Estimates for ideal, clean interfaces

compound; functional; remark; result
interface between silver (111) and Y-terminated yttrium diboride (0001) (aluminium diboride structure); surrogate r²SCAN+rVV10; this method has passed no lab check, and failed one on pairs that react; interface separation energy 2.35 J m⁻²
CuAu (101) (P4/mmm) on IrGe4 (10-11) (P3_121); surrogate r²SCAN+rVV10; -; work of separation per unit area 1.97 J m⁻²
Cmc21 Al4CO4(010) on P63/mmc MoS2(0001); surrogate r²SCAN+rVV10; -; work of separation per unit area 0.24 J m⁻²
iron monoboride (110) (Pnma) on neodymium monoselenide (100) (Fm-3m); surrogate r²SCAN+rVV10; -; work of separation per unit area 2.05 J m⁻²
titanium monosilicide (001) (Pnma) on ruthenium diantimonide (110) (Pnnm); surrogate r²SCAN+rVV10; this method failed a lab check: work of separation; work of separation per unit area 1.5 J m⁻²
praseodymium hexaboride (111) (Pm-3m) on MgAl2C2 (0001) (P-3m1); surrogate r²SCAN+rVV10; this method failed a lab check: work of separation; work of separation per unit area 1.63 J m⁻²
Mo3Ga (110) (Pm-3n) on Pt2Te3 (0001) (R-3m); surrogate r²SCAN+rVV10; -; work of separation per unit area 2.39 J m⁻²
ruthenium dioxide (110) (P4_2/mnm) on HfSiS (001) (P4/nmm); surrogate r²SCAN+rVV10; -; work of separation per unit area 0.86 J m⁻²
palladium monotelluride (10-10) (P6_3/mmc) on strontium fluoride (110) (Fm-3m); surrogate r²SCAN+rVV10; this method failed a lab check: work of separation; work of separation per unit area 0.34 J m⁻²
V3Ge (111) (Pm-3n) on MgBe2N2 (0001) (P-3m1); surrogate r²SCAN+rVV10; this method failed a lab check: work of separation; work of separation per unit area 1.79 J m⁻²
Pm-3m SmRh(111) on P-6m2 WN(0001); surrogate r²SCAN+rVV10; -; work of separation per unit area 4.66 J m⁻²
Ti3AlC (110) (Pm-3m) on copper germanium sulfide (010) (Cc); surrogate r²SCAN+rVV10; this method failed a lab check: work of separation; work of separation per unit area 3.78 J m⁻²
alumina (100) (C2/m) on thorium oxytelluride (001) (P4/nmm); surrogate r²SCAN+rVV10; -; work of separation per unit area 0.3 J m⁻²
P63/mcm Zr5Si3(10-10) on Pnma CaTiO3(001); surrogate r²SCAN+rVV10; this method failed a lab check: work of separation; work of separation per unit area 2.31 J m⁻²
yttrium disilicide (11-20) (P6/mmm) on chromium (110) (Im-3m); surrogate r²SCAN+rVV10; -; work of separation per unit area 2.95 J m⁻²
trinickel phosphide (110) (I-4) on SnF3 (110) (Fm-3m); surrogate r²SCAN+rVV10; this method failed a lab check: work of separation; work of separation per unit area 0.7 J m⁻²
Pm-3m Fe4N(110) on I4/mmm MoSi2(101); surrogate r²SCAN+rVV10; -; work of separation per unit area 3.76 J m⁻²
trivanadium silicide (110) (Pm-3n) on platinum diselenide (0001) (P-3m1); surrogate r²SCAN+rVV10; -; work of separation per unit area 3.08 J m⁻²
zirconium nitride (100) (Fm-3m) on erbium antimonide (100) (Fm-3m); surrogate r²SCAN+rVV10; -; work of separation per unit area 1.32 J m⁻²
titanium nitride (100) (Fm-3m) on TiIr3 (100) (Pm-3m); surrogate r²SCAN+rVV10; -; work of separation per unit area 2.93 J m⁻²
LiTl (100) (Pm-3m) on silica (001) (P4_12_12); surrogate r²SCAN+rVV10; this method failed a lab check: work of separation; work of separation per unit area 2.26 J m⁻²
tin (110) (I4_1/amd) on NdGa2 (0001) (P6/mmm); surrogate r²SCAN+rVV10; -; work of separation per unit area 2.13 J m⁻²
LuRh2 (110) (Fd-3m) on ThIr5 (10-10) (P6/mmm); surrogate r²SCAN+rVV10; -; work of separation per unit area 3.99 J m⁻²
P63/mmc WB2(0001) on I4/mmm In(101); surrogate r²SCAN+rVV10; -; work of separation per unit area 2.75 J m⁻²
P-6m2 LiPd(0001) on P6/mmm YB2(11-20); surrogate r²SCAN+rVV10; -; work of separation per unit area 3.1 J m⁻²
P-62m Pd2Si(0001) on Cmcm TaB(010); surrogate r²SCAN+rVV10; -; work of separation per unit area 4.61 J m⁻²
Zr3O (0001) (R-3c) on tin diselenide (0001) (P-3m1); surrogate r²SCAN+rVV10; this method failed a lab check: work of separation; work of separation per unit area 3.76 J m⁻²
potassium (100) (Im-3m) on Zr2InN (0001) (P6_3/mmc); surrogate r²SCAN+rVV10; -; work of separation per unit area 1.06 J m⁻²
chromium dioxide (110) (P4_2/mnm) on yttrium fluoride (010) (Pnma); surrogate r²SCAN+rVV10; this method failed a lab check: work of separation; work of separation per unit area 0.47 J m⁻²
thallium (10-10) (P6_3/mmc) on germanium (111) (Fd-3m); surrogate r²SCAN+rVV10; this method failed a lab check: work of separation; work of separation per unit area 1.26 J m⁻²
interface between nickel (111) and bismuth oxychloride (001) (matlockite structure); surrogate r²SCAN+rVV10; this method failed a lab check: a work of adhesion's change between two substrates; interface separation energy 0.52 J m⁻²
TbZn (110) (Pm-3m) on lutetium (10-10) (P6_3/mmc); surrogate r²SCAN+rVV10; -; work of separation per unit area 2.4 J m⁻²